Machine-learning estimates, not calculations

At the ML-estimated r2SCAN+rVV10 level, Ta5N6 (0001) [P63/mcm] on a BaCO3 (100) [Pnma] substrate (remark: this method failed a lab check: work of separation) shows a work per unit area to separate the interface into two free surfaces of 1.51 J/m². According to ML-estimated r2SCAN+rVV10, VNi3 (001) [I4/mmm] on a MgO (100) [Fm-3m] substrate (remark: this method failed a lab check: work of separation) has a work per unit area to separate the interface into two free surfaces of 1.07 J/m².